ML estimates for real and hypothetical materials (not simulated directly).

Calculations on Ac2ZrMnNi4O11 in C2/m with ML-r2SCAN+U and HSE06 yield an optical permittivity ε_opt of 4.85. With ML-r2SCAN with hybrid band edges, we obtain for amorphous La0.5Sm0.5O0.91N0.39 on GaN (remark: a learned potential made the glass; this method failed a lab check; 4f levels left out) a conduction-edge offset (La0.5Sm0.5O0.91N0.39 relative to GaN) of 0.59 eV. Calculations on ScFe2 on 3C-SiC(110) with ML-r2SCAN with HSE06 band edges (remark: this method failed a lab check) yield a Schottky barrier height for electrons of 0.45 eV. With ML-r2SCAN meta-GGA, we obtain for ordered Ge0.3125Si0.6875 in P1 a mh* of 0.299 m0. Calculations on NaAl(CN2)2 in Pbcn with ML-r2SCAN meta-GGA (remark: without LO-TO splitting) yield a top zone-centre optical mode of 2326 cm⁻¹. With ML-RPBE, we obtain for the YHf2N2(103) surface in Immm a DFT (RPBE) adsorption energy for N* of -3.21 eV. Calculations on tetragonal lanthanum copper oxyselenide (102) with an orthorhombic Ag2BaSnSe4(010) overlayer with ML-r2SCAN+rVV10 (remark: this method failed a lab check) yield an interfacial work of separation of 0.56 J m⁻². Calculations on substitutional antimony on the germanium site in La3CuGeSe7 in P6_3 with ML-HSE06 hybrid DFT (remark: further charges may be stable) yield an ε(0/+1) − Ev of 1.26 eV. With ML-r2SCAN meta-GGA, we obtain for Ca4B6O13 in I-43m an ε(0) of 7.6. Calculations on V vacancy in Ba2VS4 in P21/m (in the growth that favours it most) with ML-r2SCAN+rVV10 with HSE06 band edges (remark: further charges may be stable) yield a defect formation enthalpy with the Fermi energy at midgap of 1.22 eV. Calculations on a neutral O vacancy in Lu2MgTaO5N in P21 (O-rich) with ML-r2SCAN meta-GGA yield a ΔEf of 6.66 eV. With ML-r2SCAN meta-GGA, we obtain for YAlSiO5 in Pbam an ε(0) of 10.9. Calculations on ZnHf on amorphous HfO2 with ML-r2SCAN meta-GGA (remark: a learned potential made the glass; this method failed a lab check) yield an effective workfunction Φ_eff of 3.57 eV. With ML-HSE06 with spin-orbit coupling, we obtain for Li2Sn2TeS2 in R-3m an estimated bandgap of 0.92 eV. With ML-r2SCAN with HSE06 band edges, we obtain for La5Si3 on 4H-SiC(000-1) (remark: this method failed a lab check) a Schottky barrier height for electrons of 2.05 eV. With ML-r2SCAN+rVV10, we obtain for Co2GeTe5 in P2_1/c an estimated bandgap of 0.00 eV. With ML-HSE06, on the structure from r2SCAN, we obtain for Cs2NiGe2F12 in Fm-3m a high-frequency dielectric constant (HSE06) of 2.02. Calculations on Cd3Al9S16 in R3m with ML-r2SCAN meta-GGA yield an estimated bandgap of 0.00 eV. Calculations on amorphous Si49Al31B20 oxide with ML-r2SCAN meta-GGA (remark: a learned potential made the glass) yield a static dielectric constant of 4.60. With ML-GW (G₀W₀@r2SCAN), we obtain for Ca7Mg7Ni2O16 in R-3m an estimated bandgap of 5.04 eV. Calculations on a neutral sulfur vacancy in Tl2ScInS4 in R-3m (sulfur-rich environment) with ML-r2SCAN+rVV10 yield a ΔEf of 2.57 eV. Calculations on KSr3Hf2Nb2O12 in P-4m2 with ML-HSE06 hybrid DFT yield an estimated bandgap of 0.00 eV. With ML-HSE06 hybrid DFT, we obtain for Hf2ZnCd3O8 in P-1 an optical permittivity ε_opt of 4.14. With ML-r2SCAN meta-GGA, we obtain for NbGa3 on InGaP2(110) an interfacial energy of 0.99 J m⁻².